None of the values below was calculated or measured; each is a machine-learned estimate of what the named method would yield. Some random noise has been added.

Next is the In(101)/SrMoO3(110) boundary decorated with 7.2e14 atoms/cm² of boron (remark: this method has passed no lab check, and failed one on pairs that react), where ML-r2SCAN+rVV10 puts the relaxed separation energy per unit area at 1.3 J/m².
If you need the defect-pair binding energy (all species neutral, positive for attraction) for the nearest-neighbour configuration of nitrogen substituting for S and an extra hafnium atom on the monolayer in 1L MoS2, ML-DFT-HSE06 gives about 2.7 eV.
For the S_Si substitutional defect placed at the ZrVSi (relaxed from COD 9008332)-on-Si(100) interface (remark: an idealized interface), we find the ML-DFT-r2SCAN interfacial dopant segregation energy to be about -3.3 eV.
If you need the segregation energy (best interface site versus semiconductor bulk, negative values favour pile-up) for interstitial iron at the interface that Si(111) forms with Ni3Sb (remark: an idealized interface), ML-DFT-r2SCAN gives about -1.62 eV.
Q: What is the ML-DFT-r2SCAN relaxed work of separation (impurity left on the energetically preferred surface) for an overlayer of Cu(111) on Ta2C(01-12) with 8.8e14 carbon atoms per square centimetre at the buried interface (remark: not checked against measurements)? A: about 2.03 J/m².
For the bulk-to-interface segregation energy for one molybdenum atom in an interstitial position at the Si(100) face beneath a layer of BaSi (remark: an idealized interface), the ML-DFT-r2SCAN value is about -1.11 eV.
In the case of the Cu<sub>i</sub>–Ti<sub>i</sub> pair in m-hafnium oxide, the binding energy E<sub>b</sub> (energy cost of separating the pair) for neutral defects from ML-DFT-HSE06 is 0.2 eV.
The value we adopt for the ML-DFT-HSE06 binding energy of the complex for neutral pair from neutral constituents (positive if bound) of a tantalum dopant on a gallium site next to a silicon dopant on an oxygen site in beta-gallia (No. 12) is 0.6 eV.
